Estimated by a model fitted to DFT

## TiH2(112) on MoB2(10-11)
ML-r²SCAN+rVV10 results
interfacial work of separation: 3.34 J m⁻²

## YNi2(110) on Ti3Se4(10-10)
ML-r²SCAN+rVV10 results
interfacial work of separation: 2.08 J m⁻²

## Pm-3m TmAu(100) on I4/mcm CuAl2(211)
ML-r²SCAN+rVV10 results
interfacial work of separation: 2.82 J m⁻²

## Ir2Si(001) on As2Te3(100)
ML-r²SCAN+rVV10 results
remark: this method failed a lab check: work of separation
interfacial work of separation: 1.58 J m⁻²

## Fm-3m ScS(100) on P4/nmm WO3(001)
ML-r²SCAN+rVV10 results
remark: this method failed a lab check: work of separation
interfacial work of separation: 1.42 J m⁻²

## Ta(110) on hexagonal YSi2(11-20)
ML-r²SCAN+rVV10 results
interfacial work of separation: 3.35 J m⁻²

## LuNbO4(110) on Ag2SiS3(001)
ML-r²SCAN+rVV10 results
interfacial work of separation: 0.68 J m⁻²

## TiW(100) [bcc (100)] on YH2(111)
ML-r²SCAN+rVV10 results
interfacial work of separation: 2.25 J m⁻²

## TiSe(10-10) on BaS3(001)
ML-r²SCAN+rVV10 results
remark: this method failed a lab check: work of separation
interfacial work of separation: 1.66 J m⁻²

## Fd-3m Ge(111) on Fm-3m MgO(100)
ML-r²SCAN+rVV10 results
interfacial work of separation: 0.54 J m⁻²

## NbAs2(20-1) on Au(100)
ML-r²SCAN+rVV10 results
interfacial work of separation: 2.1 J m⁻²

## Pb(001) on a SrVO3(110) (cubic perovskite structure) substrate
ML-r²SCAN+rVV10 results
remark: this method has passed no lab check, and failed one on pairs that react
interfacial work of separation: 0.46 J m⁻²

## CuSe2(101) on NbIr3(100)
ML-r²SCAN+rVV10 results
interfacial work of separation: 3.38 J m⁻²

## Pmmn Cu3Ge(100) on P63/mcm Ta5N6(0001)
ML-r²SCAN+rVV10 results
interfacial work of separation: 2.51 J m⁻²

## VNi3(001) on IrO2(110)
ML-r²SCAN+rVV10 results
interfacial work of separation: 4.54 J m⁻²

## P21/c Pt5Se4(001) on Pn-3m SiC2N4(110)
ML-r²SCAN+rVV10 results
remark: this method failed a lab check: work of separation
interfacial work of separation: 0.32 J m⁻²